Estimated by a model fitted to DFT

Crystal  Method  Remark  Work of separation [J/m²]
film of Fe(110) on ilmenite-type MgTiO3(0001)  estimated r2SCAN+rVV10  this method failed a lab check: a work of adhesion's change between two substrates  0.99
rhombohedral HgIn(10-14)/C11b TaNi2(001)  estimated r2SCAN+rVV10  -  2.93
hexagonal close-packed Os(0001)/cubic InSb(100)  estimated r2SCAN+rVV10  this method failed a lab check: work of separation  2.35
Pnnm FeAs2(101) on Pbam PbZrO3(001)  estimated r2SCAN+rVV10  -  1.12
CuAu-I-type MnPt(001)/hexagonal PtSn(10-11)  estimated r2SCAN+rVV10  -  3.42
Aea2 Si2CN4(100) on Fm-3m KBr(100)  estimated r2SCAN+rVV10  -  0.44
monoclinic MoO2(010)/NaCl-type HoS(100)  estimated r2SCAN+rVV10  -  1.93
cubic LaPd3(111)/orthorhombic LaYO3(110)  estimated r2SCAN+rVV10  this method failed a lab check: work of separation  1.72
monoclinic Pt5Se4(001)/D8m V5Si3(110)  estimated r2SCAN+rVV10  -  2.85
I4/mmm In(110) on P41212 TeO2(101)  estimated r2SCAN+rVV10  this method failed a lab check: work of separation  0.67
P-3m1 Ni2In3(10-10) on C2/m MnPS3(001)  estimated r2SCAN+rVV10  this method failed a lab check: work of separation  0.65
tetragonal BaTiO3(110)/cubic K2PdCl6(110)  estimated r2SCAN+rVV10  -  0.47
P-6m2 MoC(10-10) on Pbca PdS2(001)  estimated r2SCAN+rVV10  this method failed a lab check: work of separation  1.22
hexagonal K3As(0001)/quartz-type AlAsO4(0001)  estimated r2SCAN+rVV10  -  1.58
cubic SiGe(110)/rhombohedral SmSI(0001)  estimated r2SCAN+rVV10  -  0.24
Mg(0001) on SnO2(110) (rutile structure)  estimated r2SCAN+rVV10  this method failed a lab check: a work of adhesion's change between two substrates  2.56
monoclinic TiO(20-1)/body-centered cubic Mo(100)  estimated r2SCAN+rVV10  -  3.07
body-centered cubic Li(100)/cubic SrTiO3(100)  estimated r2SCAN+rVV10  this method failed a lab check: work of separation  1.72
monoclinic InNbO4(010)/cubic BaTe(100)  estimated r2SCAN+rVV10  -  1.25
Pm-3m ZrIr3(111) on Pm-3m ScAl3(111)  estimated r2SCAN+rVV10  -  4.93
Fm-3m Co(100) on Pm-3m SmRh(110)  estimated r2SCAN+rVV10  -  3.28
cubic LaMg2(100)/cubic Mg2Ge(110)  estimated r2SCAN+rVV10  this method failed a lab check: work of separation  1.57
rhombohedral RbIO3(11-20)/zircon-type ZrSiO4(100)  estimated r2SCAN+rVV10  -  0.76
rhombohedral Sr2NI(0001)/trigonal SrMg2N2(0001)  estimated r2SCAN+rVV10  -  0.22
hexagonal Mg(0001)/hexagonal Li3P(10-10)  estimated r2SCAN+rVV10  this method failed a lab check: work of separation  0.49
chalcopyrite CuInTe2(110)/rhombohedral ZnSnF6(01-12)  estimated r2SCAN+rVV10  -  0.29
film of La(001) on V-terminated 211 MAX-type V2AlC(0001)  estimated r2SCAN+rVV10  this method has passed no lab check, and failed one on pairs that react  2.83
I4/mmm WSi2(110) on I4/mmm TiAl3(001)  estimated r2SCAN+rVV10  -  4.06
NaCl-type NdTe(100)/tetragonal YSi2(001)  estimated r2SCAN+rVV10  -  1.23
fcc Cu(111)/orthorhombic RuSb2(101)  estimated r2SCAN+rVV10  this method failed a lab check: work of separation  2.28
hexagonal Zr(0001)/orthorhombic InPO4(112)  estimated r2SCAN+rVV10  this method failed a lab check: work of separation  3.15
P63/mmc Mg(0001) on R-3m RbSmO2(10-11)  estimated r2SCAN+rVV10  this method failed a lab check: work of separation  0.28